These calculated values have been blurred a little, so none is exact.

According to approximate HSE06 hybrid DFT, the segregation energy (from the interior of Si0.75Ge0.25) for N in place of Ge or Si at the interface of Si0.75Ge0.25 on Si(110) (1.19×10¹⁴ per cm²) (remark: another sort of site lies lower; the alloy is an ordered stand-in) equals 0.1 eV.
What does approximate r2SCAN meta-GGA give for the upper bound on the migration barrier (within the (1 0 0) plane) of migration of the C_O–V_O pair in θ-Al2O3 (C2/m, neutral charge state) (remark: r2SCAN's barrier changed by +0.39 eV from the smaller supercell to the larger, so it may not be converged in the cell's size)? about 4.36 eV.
For a carbon substitutional on oxygen (CO) in hexagonal La2O3 (P-3m1) (remark: the host may rearrange around C_O(+2)), the approximate r2SCAN meta-GGA metastable transition level above valence band (+2/+1) is about 2.5 eV.
The approximate HSE06 hybrid DFT functional places the binding energy (positive if they attract) (between neutral defects) for a tungsten–lanthanum defect pair (WHf–LaHf) in ordered Hf0.5Zr0.5O2 (Pc, an ordered alloy) at 3.5 eV.
For a beryllium–beryllium defect pair (BeGa–BeGa) in beta-Ga2O3, the binding energy (positive if they attract) (Be_Ga(0) + Be_Ga(0) → Be_Ga–Be_Ga(0)) at the approximate r2SCAN meta-GGA level of theory is 0.3 eV.
Note that the approximate r2SCAN+rVV10 with HSE06 band edges conduction offset (film less substrate) for RbHoO2(0001) on a K2PtCl6(111) substrate (remark: 4f levels left out) is 3.87 eV.
In the case of P on Si's site next to interstitial C in 4H-SiC (P63mc), the transition level above valence band (0/-1) from approximate HSE06 hybrid DFT is 1.9 eV.
This section concerns a tantalum–lanthanum defect pair (TaHf–LaZr) in ordered Hf0.5Zr0.5O2 (Pc, an ordered alloy), whose binding energy (positive if they attract) (between neutral defects) in approximate HSE06 hybrid DFT is about 4.59 eV.
Entry for a vacancy–fluorine defect pair (VSc–FO) in cubic Sc2O3 (remark: at or just beyond a band edge in HSE06): approximate PBE0 transition level above valence band (-2/-4) = about 6.6 eV.
The approximate HSE06 hybrid DFT migration barrier (in all three dimensions) for Mo migration by the interstitial mechanism in GaP (F-43m, zinc-blende, charge 0) (remark: If the spin changes on the way, to 4 unpaired electrons, the barrier in r2SCAN could be as low as 1.72 eV; If the spin changes on the way, to 4 unpaired electrons, the barrier in HSE06 could be as low as 1.74 eV; If the spin changes on the way, to 2 unpaired electrons, the barrier in r2SCAN in the smaller cell could be as low as 2.10 eV) is about 2.96 eV.
Applied to migration of the S_O–V_O pair in rock-salt MgO (Fm-3m, neutral charge state), approximate r2SCAN meta-GGA gives the migration barrier (in all three dimensions) as 5.64 eV.
What does approximate r2SCAN meta-GGA give for the top of the highest hop in which the guest moves of migration of the Cl_O–V_O pair in bixbyite Y2O3 (Ia-3, 3+ charge state)? about 1.61 eV.
Applied to carbon substituted for germanium or silicon at the interface of Si0.5Ge0.5 grown on Si(111) (1.95×10¹⁴ per cm²) (remark: the alloy is an ordered stand-in), approximate HSE06 hybrid DFT gives the partition energy (inside Si0.5Ge0.5 less inside Si) as 0.13 eV.
Here the electron barrier from the lower sheet into the upper for HfSeS on MoTeSe is given by approximate r2SCAN+rVV10 with HSE06 band edges as about -0.52 eV.
Modelling a vacancy–yttrium defect pair (VO–YAl) in sapphire (Al2O3) with approximate HSE06 hybrid DFT, one finds that the binding energy (positive if they attract) (Y_Al(0) + v_O(0) → Y_Al–v_O(0)) is 0.68 eV.
The predicted unrelaxed work of separation for single-layer MoSi2N4 supported on Ca2N, using approximate r2SCAN+rVV10, is about 0.6 J/m².
With the approximate r2SCAN meta-GGA functional, the migration barrier (within the (0 0 1) plane) for Ni migration by the interstitial mechanism in La2O3 (P-3m1, hexagonal, charge 0) works out to about 0.94 eV.
